Predictions of a model fitted to DFT for possibly hypothetical materials (not calculations)

With ML-r²SCAN+rVV10, we obtain for tetragonal PtRb2I2Cl4 [I4/mmm, No. 139] an elastic constant (C66) of 8.0 GPa.

Calculations on tetragonal TiBaO4 [I4_1/a, No. 88] with ML-r2SCAN yield an elastic constant (C66) of 32.5 GPa.

Calculations on Ca2CoScO6 [P21/c] with ML-r²SCAN+U yield an elastic constant (C66) of 89.4 GPa.

Calculations on Al2CuHg2TeS5 [Cmmm] with ML-r2SCAN yield an elastic constant (C66) of 14.4 GPa.

With ML-r2SCAN, we obtain for orthorhombic Al4Rh2LaSr [Amm2, No. 38] an elastic constant (C66) of 69.0 GPa.

Calculations on tetragonal Pt3Ir8Ni4 [P4/m, No. 83] with ML-r2SCAN yield an elastic constant (C66) of 163.6 GPa.

Calculations on orthorhombic GaScMgTe3 [Cmcm, No. 63] with ML-r²SCAN+rVV10 yield an elastic constant (C66) of 16.7 GPa.

With ML-r2SCAN, we obtain for monoclinic Au4Sn6Cu2La9 [C2/m, No. 12] an elastic constant (C66) of 34.5 GPa.

With ML-r2SCAN, we obtain for tetragonal SmB2C2 [P4/mbm, No. 127] an elastic constant (C66) of 192.0 GPa.

With ML-r2SCAN, we obtain for orthorhombic Ir7Fe2Al5Zr3Li2 [Amm2, No. 38] an elastic constant (C66) of 96.3 GPa.

Calculations on monoclinic Zr8H8Cl2CsN4O8 [C2/c, No. 15] with ML-r²SCAN+rVV10 yield an elastic constant (C66) of 38.5 GPa.

Calculations on monoclinic Sn4RhIrCa2 [P2_1/m, No. 11] with ML-r2SCAN yield an elastic constant (C66) of 49.5 GPa.